# Neural-network predictions for materials that may not exist

[ML-r2SCAN meta-GGA] V6MnTi (I4/mmm): worst-axis resistivity scaling figure of merit ρ0 × λ = 12.4 ×10⁻¹⁶ Ω m²
[ML-r2SCAN meta-GGA] Fe8Mg8La3Ba3 (#166): worst-axis resistivity scaling figure of merit ρ0 × λ = 61 ×10⁻¹⁶ Ω m²
[ML-r2SCAN meta-GGA] Zn2Au3Sr3 (#63): worst-axis resistivity scaling figure of merit ρ0 × λ = 34.6 ×10⁻¹⁶ Ω m²
[ML-r2SCAN meta-GGA] Lu5Mg6Ti15In9 (P63/m): worst-axis resistivity scaling figure of merit ρ0 × λ = 77 ×10⁻¹⁶ Ω m²
[ML-r2SCAN meta-GGA] InCuSr2 (#38): worst-axis resistivity scaling figure of merit ρ0 × λ = 41.6 ×10⁻¹⁶ Ω m²
[ML-r2SCAN meta-GGA] PdRh2Y2 (#100): worst-axis resistivity scaling figure of merit ρ0 × λ = 31.3 ×10⁻¹⁶ Ω m²
[ML-r2SCAN meta-GGA] Ag4La8Te3S3O11 (#71): worst-axis resistivity scaling figure of merit ρ0 × λ = 864 ×10⁻¹⁶ Ω m²
[ML-r2SCAN meta-GGA] LaCuGe3Mo2Au4 (#12): worst-axis resistivity scaling figure of merit ρ0 × λ = 45.0 ×10⁻¹⁶ Ω m²